# Surrogate-model predictions for known or invented materials (not calculations)

[ML-DFT (r2SCAN)] Sc-Fe-Bi-Ir compound Sc₆FeBi₁₀Ir [P2₁/m, No. 11]: ε″ (interband, 1.25 eV) = 29.8
[ML-DFT (r2SCAN)] AlCo4In [P41]: ε″ (interband, 1.25 eV) = 26.2
[ML-DFT (r2SCAN)] Sr-Ni-Cu-Al compound SrNiCu₂Al₄ [R-3m, No. 166]: ε″ (interband, 1.25 eV) = 16.0
[ML-DFT (r2SCAN)] CaYZn4Ge2Ir [P-3]: ε″ (interband, 1.25 eV) = 19.1